# ML estimates (not simulated directly)

At the ML-DFT-r2SCAN level, La3YZn2Cu6 (P63/mmc) shows a ρ0λ product of 15.5 ×10⁻¹⁶ Ω m².